Properties predicted by machine learning (not first-principles results):

* NClF2 (Ama2): ML-HSEsol (remark: without LO-TO splitting) maximum zone-center phonon frequency (no LO-TO splitting) 1762 cm⁻¹
* BiNi4Cu6O16 (Pca2_1): ML-r²SCAN ΔH_f -0.84 eV atom⁻¹
* amorphous Si55La45 oxide: ML-r²SCAN (remark: a learned potential made the glass) formation energy per atom -3.32 eV atom⁻¹
* NaGe4As3 (R-3m), (0001) surface: ML-r²SCAN WF 2.28 eV
* MnTlTe2 (P-3m1), (10-10) surface: an ML model of the study of adsorption in HSE06 (starting from r2SCAN's structures) H adsorption energy (HSE06) 0.33 eV
* Cd2GeTe2Se (R3m): ML-r2SCAN+rVV10 and PBEsol+U static k value 31.5
* In2ZnGeN4 (I-42m), chromium replacing indium: an ML model of the study of a defect (r2SCAN, against HSE06's band edges) (remark: further charges may be stable) defect formation energy at mid-gap under the most favorable growth conditions 0.10 eV
* TiRu on AlGaAs2(110): ML-r2SCAN with HSE06 band edges (remark: this method failed a lab check) Schottky barrier height for electrons 0.75 eV
* BaCuGa3 (Cmcm): ML-r²SCAN incompressibility 58 GPa
* amorphous Zr2Ga2O7 on 4H-SiC: ML-r2SCAN with hybrid band edges (remark: a learned potential made the glass; this method failed a lab check) conduction-band offset ΔE_c (insulator minus the semiconductor) 0.22 eV
* a-Sb23As6Se71: ML-r2SCAN+rVV10 (remark: a learned potential made the glass) mass per unit volume 4.90 g/cm^3
* Sn3BaTe4 (P6_3/mmc): ML-HSE06 estimated band gap E_g 0.71 eV
* AgAl6ScHfLi (R-3), (40-41) surface: ML-PBEsol WF 4.00 eV
* amorphous 37.1La2O3–24.2Al2O3–38.7SiO2 (mol%): an ML model of a learned potential density (d) 4.57 g/cm^3
* andalusite (Al2SiO5), magnesium replacing aluminum: ML-DD-RSH-CAM (remark: further charges may be stable) (0/-) thermodynamic transition level above the valence band edge 3.06 eV
* Li2GeSe3 (P-1), antimony replacing germanium: ML-DD-RSH-CAM (remark: further charges may be stable) (+/0) thermodynamic transition level above the valence band edge 1.77 eV
* Nb8NaO14 (Pbam), (010) surface: ML-r²SCAN surface formation energy 1.18 J m⁻²
* monolayer PdS2 on Y(10-10): ML-r2SCAN+rVV10 with HSE06 band edges (remark: this method failed a lab check) Schottky barrier height for electrons 1.24 eV
* La4ZnAs2Se4 (C222), (001) surface: ML-r²SCAN surface formation energy 0.58 J m⁻²
* orthorhombic Sb2S3(100)/rhombohedral LiCoO2(10-14) junction: ML-r2SCAN+rVV10 (remark: this method failed a lab check) work of separation 0.54 J m⁻²
* NbMoCAg (Pmm2): ML-r²SCAN room-temperature resistivity 26.2 μΩ-cm
* amorphous Hf75Ga15Co10 oxide: ML-r²SCAN (remark: a learned potential made the glass) total dielectric constant (electronic + ionic) 18.0
* MnCo3Se4 (Cm), vacant selenium site: ML-r2SCAN with HSE06 band edges (remark: further charges may be stable) (0/-) thermodynamic transition level above the valence band edge 1.44 eV
* Au4CoSr (Pmma), (103) surface: ML-r²SCAN WF 3.94 eV
* MoLu2N4 (Pnma): ML-HSE06 estimated band gap E_g 2.81 eV
* ZnGdSi3 (Cmmm): ML-r2SCAN+rVV10 incompressibility 95 GPa
* GaInLaTeAsS (P2_1/c): ML-HSE06 optical dielectric constant 10.3
* Sc3InO6 (P2_1/m), (001) surface: ML-r²SCAN surface formation energy 1.14 J m⁻²
* ordered Hg0.25Zn0.75S (P-43m), sulfur-on-mercury antisite: ML-r2SCAN+rVV10 with HSE06 band edges (remark: further charges may be stable) (+/0) thermodynamic transition level above the valence band edge 0.66 eV
* Hf2InGeTe2 (P6_3/mmc): ML-r2SCAN+rVV10 intraband plasma frequency 3.23 eV
* Li2Se2O7 (Pnma), (011) surface: ML-r²SCAN ionization potential 8.40 eV
* Nb2TiZnO8 (P-4m2), (100) surface: ML-r2SCAN+U ionization potential 7.52 eV